ML-r²SCAN+rVV10 gives cubic BaSnO3(100) with a tetragonal SnO2(110) overlayer an interface dipole Δ of 1.58 eV.
ML-r²SCAN+rVV10 predicts that cubic CeO2(110) with a cubic ZnSe2(100) overlayer has an interface dipole Δ of 1.39 eV.
ML-r²SCAN+rVV10 predicts that cubic SrTiO3(100) with a tetragonal WSi2(101) overlayer has an interface dipole Δ of 1.21 eV.
ML-r²SCAN+rVV10 predicts that tetragonal Ba3In2O6(001) with a trigonal Pd3P2S8(0001) overlayer has an interface dipole Δ of 0.54 eV.
ML-r²SCAN+rVV10 gives scheelite-type SrZnF4(001) with a tetragonal InGaP2(001) [zincblende (100)] overlayer, lattice match 2 an interface dipole Δ of 0.73 eV.
ML-r²SCAN+rVV10 gives rhombohedral MgPSe3(0001) with a face-centered cubic Pt(100) overlayer an interface dipole Δ of 0.52 eV.
ML-r²SCAN+rVV10 predicts that orthorhombic perovskite BaTiO3(100) with an orthorhombic perovskite BaTiO3(100) overlayer, lattice match 2 has an interface dipole Δ of -0.12 eV.
ML-r²SCAN+rVV10 gives rhombohedral RbNdS2(10-14) with a hexagonal Cr2AlC(0001) overlayer, lattice match 2 an interface dipole Δ of 2.31 eV.
ML-r²SCAN+rVV10 predicts that cubic TiCoSb(100) with a trigonal MgI2(0001) overlayer has an interface dipole Δ of -0.74 eV.
ML-r²SCAN+rVV10 predicts that hexagonal GaS(0001) with a cubic GaP(110) overlayer has an interface dipole Δ of 0.06 eV.
ML-r²SCAN+rVV10 gives hexagonal Ba4Ta2O9(0001) with a cubic Fe(111) overlayer an interface dipole Δ of 3.68 eV.
ML-r²SCAN+rVV10 predicts that Fm-3m Cu(111) on I4/mmm Ca4As2O(001) has an interface dipole Δ of 2.42 eV.
ML-r²SCAN+rVV10 predicts that tetragonal BaSrTi2O6(100) [perovskite (110)] with a rutile-type RuO2(110) overlayer has an interface dipole Δ of 0.57 eV.
ML-r²SCAN+rVV10 predicts that Fm-3m Mg2Sn(110) on R-3m RbYS2(10-11) has an interface dipole Δ of 1.97 eV.
ML-r²SCAN+rVV10 gives cubic Mg3NF3(100) with a cubic PbSe(100) overlayer an interface dipole Δ of 0.83 eV.
ML-r²SCAN+rVV10 predicts that P63/mmc Hf(10-10) on I4/mmm Ca4Bi2O(001) has an interface dipole Δ of 1.10 eV.
ML-r²SCAN+rVV10 gives cubic Si(100) with a cubic SrO(100) overlayer, lattice match 2 an interface dipole Δ of -3.48 eV.
ML-r²SCAN+rVV10 gives trigonal MgCl2(0001) with a fcc Cu(111) overlayer an interface dipole Δ of 0.78 eV.
ML-r²SCAN+rVV10 predicts that Imma Zn2SnO4(101) [spinel (111)] on F-43m GaSb(110) has an interface dipole Δ of -0.54 eV.
ML-r²SCAN+rVV10 predicts that hexagonal MoSe2(0001) with a rhombohedral Ti5Al2C3(0001) overlayer has an interface dipole Δ of 0.18 eV.
ML-r²SCAN+rVV10 predicts that tetragonal Ca4As2O(101) with a cubic HfRu(110) overlayer has an interface dipole Δ of 2.77 eV.
ML-r²SCAN+rVV10 predicts that Fm-3m NaI(100) on P63/mmc WSe2(0001) has an interface dipole Δ of -0.04 eV.
ML-r²SCAN+rVV10 predicts that hexagonal BN(0001) with a face-centered cubic Pd(100) overlayer has an interface dipole Δ of 1.32 eV.
ML-r²SCAN+rVV10 predicts that Pnma Ni2Si(100) on R-3m NiCl2(0001) has an interface dipole Δ of -0.44 eV.
ML-r²SCAN+rVV10 predicts that cubic perovskite RbCaF3(100) with an orthorhombic Pd3B(110) overlayer has an interface dipole Δ of 1.69 eV.
ML-r²SCAN+rVV10 gives cubic FeSi(100) with a cubic Ge(111) overlayer an interface dipole Δ of 0.14 eV.
ML-r²SCAN+rVV10 predicts that tetragonal GeO2(101) with a B2 NdZn(110) overlayer has an interface dipole Δ of -2.07 eV.
ML-r²SCAN+rVV10 predicts that hexagonal BN(0001) with a tetragonal La2O2Te(103) overlayer has an interface dipole Δ of 0.37 eV.
ML-r²SCAN+rVV10 predicts that tetragonal PrOI(001) with a Fe2P-type Pd2Si(0001) overlayer has an interface dipole Δ of 0.85 eV.
ML-r²SCAN+rVV10 gives Fm-3m Au(111) on F-43m InP(111)B an interface dipole Δ of 0.11 eV.
ML-r²SCAN+rVV10 gives cubic Sc4C3(100) with a hexagonal MoSe2(0001) overlayer an interface dipole Δ of 1.62 eV.
ML-r²SCAN+rVV10 gives Pm-3m YZn(110) on Pnma MoO3(100) an interface dipole Δ of -2.94 eV.